Estimated by a model fitted to DFT

Calculations on the vanadium interstitial paired with a Sb substitutional in c-Si with ML-hybrid DFT (HSE06) (remark: shallow levels aren't counted) yield a (+2/+1) defect level above the top of the valence band of 0.63 eV.

Calculations on Sn on Ge's site next to interstitial F in diamond-cubic Ge (space group Fd-3m) with estimated hybrid DFT (HSE06) (remark: shallow levels aren't counted) yield a (+1/-1) defect level above the top of the valence band of 0.12 eV.

With estimated hybrid DFT (HSE06), we obtain for Ga on Al's site next to I on N's site in wurtzite AlN (space group P63mc) (remark: shallow levels aren't counted) a (+2/0) defect level above the top of the valence band of 4.26 eV.

With ML-estimated hybrid DFT (HSE06), we obtain for S on the O site paired with Ca on the Si site in α-quartz SiO2 (space group P3_221, #154) (remark: shallow levels aren't counted) a (0/-1) defect level above the top of the valence band of 3.86 eV.

With ML-predicted hybrid DFT (HSE06), we obtain for the N interstitial paired with Ge on the Ga site in monoclinic Ga2O3 (remark: shallow levels aren't counted) a (+2/+1) defect level above the top of the valence band of 1.94 eV.

Calculations on a vacant Zr site paired with Ga on the Zr site in m-ZrO2 with ML-hybrid DFT (HSE06) (remark: shallow levels aren't counted) yield a (-3/-5) defect level above the top of the valence band of 2.34 eV.

Calculations on S on W's site next to Sc on W's site in 2H-WS2 (space group P63/mmc) with ML-hybrid DFT (HSE06) (remark: shallow levels aren't counted) yield a (0/-1) defect level above the top of the valence band of 0.15 eV.

Calculations on S on P's site next to interstitial Cl in zinc-blende InP (space group F-43m) with estimated hybrid DFT (HSE06) (remark: shallow levels aren't counted) yield a (+2/0) defect level above the top of the valence band of 0.46 eV.